Estimated by a model fitted to DFT

I41/amd YSi2(001) on I4/mcm Ni2B(101) was studied in ML-estimated r2SCAN+rVV10, where its work of separation equals 4.22 J/m². Within ML-estimated r2SCAN+rVV10, P6/mmm NbB2(10-11) on P6/mmm YbSi2(11-20) is found to have a work of separation of 2.08 J/m². P4/nmm LaCuOSe(100) on Pnma Sb2Se3(101) was studied in ML-estimated r2SCAN+rVV10, where its work of separation equals 0.55 J/m². a ZrAl₃(001) (I4/mmm)/Hf(0001) (P6₃/mmc) stack was studied in ML-estimated r2SCAN+rVV10, where its work of separation equals 4.02 J/m². Within ML-estimated r2SCAN+rVV10, a NbB(010) (Cmcm)/Cr₃C(010) (Pnma) stack is found to have a work of separation of 5.73 J/m². Within ML-estimated r2SCAN+rVV10, a Ta₃B₂(100) (P4/mbm)/Ho(101̄0) (P6₃/mmc) stack is found to have a work of separation of 3.85 J/m². a PtSi(011) (Pnma)/YSF(0001) (P6₃/mmc) stack was studied in ML-estimated r2SCAN+rVV10 (remark: this method failed a lab check: work of separation), where its work of separation equals 0.8 J/m². a HoMg(110) (Pm3̄m)/Nb₂GaC(101̄0) (P6₃/mmc) stack was studied in ML-estimated r2SCAN+rVV10, where its work of separation equals 2.25 J/m².